Estimated by a model fitted to DFT

Formula & Case & Method & Result \\
\hline
monoclinic HfO2 & Sc on Hf's site next to interstitial Na & ML-estimated HSE06 & binding energy (attraction positive) for Sc_Hf(-1) + Na_i(0) → Sc_Hf–Na_i(-1) 0.35 eV \\
α-Al2O3 & 1NN complex of Sn at a site normally held by Al with Ga occupying one Al site & ML-estimated HSE06 & binding energy (positive if they attract) (Fermi level at mid-gap) 0.03 eV \\
wurtzite AlN & nearest-neighbor pair of Ta on the Al site and Sn on the Al site & ML-HSE06 & binding energy (positive if they attract) (Fermi level at the valence band's top) -1.05 eV \\
wurtzite GaN & substitutional C on the N site paired with an interstitial Cu atom at nearest-neighbour distance & ML-estimated HSE06 & association energy for C_N(-1) + Cu_i(+1) → C_N–Cu_i(0) 1.05 eV \\